## LaGa₃(BO₃)₄ (#155)
ML-r2SCAN+U and HSE06 results
highest thickness coupling coefficient k_t²: 2.53 %

## YYb₃(BO₃)₄ (#155)
ML-r2SCAN results
highest thickness coupling coefficient k_t²: 1.42 %

## ScCoCO (#186)
ML-r2SCAN results
highest thickness coupling coefficient k_t²: 3.06 %

## DyAl3(BO3)4 (R32)
ML-r2SCAN results
highest thickness coupling coefficient k_t²: 2.47 %

## La₃CoAlS₇ (#173)
ML-r2SCAN and HSE06 results
highest thickness coupling coefficient k_t²: 16.68 %

## Ca₄MgAl₂C₃O₁₄ (#1)
ML-r2SCAN results
highest thickness coupling coefficient k_t²: 1.67 %

## BaAlH₅ (#33)
ML-r2SCAN results
highest thickness coupling coefficient k_t²: 5.49 %

## PbVO₃(OH) (#7)
ML-r2SCAN results
highest thickness coupling coefficient k_t²: 15.19 %

## ScGaCO (P63mc)
ML-r2SCAN results
highest thickness coupling coefficient k_t²: 2.84 %

## Rb₄Zn₃Fe₂₀Sn₃O₃₈ (#121)
ML-r2SCAN+U and HSE06 results
highest thickness coupling coefficient k_t²: 0.34 %

## Al₄CO₄ (#36)
ML-r2SCAN results
highest thickness coupling coefficient k_t²: 1.78 %

## Cd₂Ge₂AsP₃ (#5)
ML-r2SCAN+rVV10 and r2SCAN results
highest thickness coupling coefficient k_t²: 0.02 %

## Mg₂ScInS₅ (#36)
ML-r2SCAN+rVV10 and r2SCAN results
highest thickness coupling coefficient k_t²: 4.01 %

## Dy₃HgAlS₇ (#173)
ML-r2SCAN and HSE06 results
highest thickness coupling coefficient k_t²: 5.32 %

## Ba₃Ag₆Ge₃TeSe₂S₉ (#1)
ML-r2SCAN+rVV10 and r2SCAN results
highest thickness coupling coefficient k_t²: 0.94 %

## Zn₂HfO₄ (#5)
ML-r2SCAN results
highest thickness coupling coefficient k_t²: 0.51 %